These calculated values have been blurred a little, so none is exact.

The value we adopt for the approximate HSE association energy (positive if bound) for neutral defects of the Zr$_\text{In}$–Zr$_\text{In}$ center in bixbyite indium sesquioxide is -0.11 eV.
For a system consisting of the V$_\text{Al}$–V$_\text{O}$ center in theta-aluminium oxide, the approximate HSE transition level ε(-/2-) measured from the VBM is 5.07 eV.
For the F$_\text{i}$–F$_\text{i}$ center in germanium (Ge), approximate HSE gives the association energy (positive if bound) for Fermi level in the middle of the gap as 0.5 eV.
The association energy (positive if bound) for (Sr$_\text{Zr}$-F$_\text{i}$)[0] from Sr$_\text{Zr}$[0] + F$_\text{i}$[0] that approximate HSE assigns to Sr on Zr's site next to interstitial F in monoclinic ZrO2 (P21/c) (remark: Sr_Zr–F_i(0) can rearrange into a lower defect; the host may rearrange around Sr_Zr–F_i(0); Sr_Zr–F_i can rearrange into a lower defect; the host may rearrange around Sr_Zr(0); the host may rearrange around F_i(0); F_i can rearrange into a lower defect) is 1.70 eV.
The approximate r²SCAN functional places the upper-bound migration energy E$_{m}$ parallel to the (0 1 0) plane for vacancy-mediated strontium diffusion on the hafnium sublattice in polar orthorhombic hafnium dioxide (q = -6) at 2.7 eV.
